Rough figures, taken from calculations and perturbed at random.

Next is ML ZrSe<sub>2</sub> supported on AuIn<sub>2</sub>(111), where approximate r2SCAN+rVV10 puts the unrelaxed work of separation at 0.5 J/m².
The value we adopt for the approximate DFT-r2SCAN unrelaxed work of separation of a crystalline Nb<sub>3</sub>Ru gate electrode on amorphous HfO<sub>2</sub> (remark: a learned potential made the glass) is about 3.2 J/m².
Entry for a crystalline Ni<sub>3</sub>Ta gate electrode on amorphous ZrO<sub>2</sub>, with 7 interfacial O atoms per nm² (remark: a learned potential made the glass): approximate DFT-r2SCAN unrelaxed work of separation = about 3.7 J/m².
System: ML GeSe supported on Pd(110) (remark: the sheet didn't stay whole); functional: approximate r2SCAN+rVV10; unrelaxed work of separation: 3.76 J/m².
Property: unrelaxed work of separation; system: ML BiOI supported on NiTe<sub>2</sub>; approximate r2SCAN+rVV10 value: about 0.30 J/m².
The approximate DFT-r2SCAN data give the unrelaxed work of separation for a crystalline WZrN<sub>2</sub> gate electrode on amorphous HfO<sub>2</sub>, with 4.5 interfacial O atoms per nm² (remark: a learned potential made the glass) as 4.8 J/m².
Entry for a crystalline TiC gate electrode on amorphous Al<sub>2</sub>O<sub>3</sub>, with 2 interfacial O atoms per nm² (remark: a learned potential made the glass): approximate DFT-r2SCAN unrelaxed work of separation = 3.56 J/m².
If you need the unrelaxed work of separation for a crystalline Nb<sub>3</sub>Ta gate electrode on amorphous Al<sub>2</sub>O<sub>3</sub>, with 4.5 interfacial O atoms per nm² (remark: a learned potential made the glass), approximate DFT-r2SCAN gives about 1.98 J/m².
In approximate DFT-r2SCAN, the unrelaxed work of separation associated with a crystalline Zr<sub>3</sub>WN<sub>4</sub> gate electrode on amorphous HfSiO<sub>4</sub>, with 2 interfacial O atoms per nm² (remark: a learned potential made the glass) is about 2.62 J/m².
Next is ML MoSe<sub>2</sub> supported on PtTe<sub>2</sub>, where approximate r2SCAN+rVV10 puts the unrelaxed work of separation at about 0.18 J/m².
Q: What is the approximate DFT-r2SCAN unrelaxed work of separation for a largely disordered Be<sub>3</sub>Hf gate electrode on amorphous Al<sub>2</sub>O<sub>3</sub>, with 7 interfacial O atoms per nm² (remark: a learned potential made the glass)? A: 3.40 J/m².
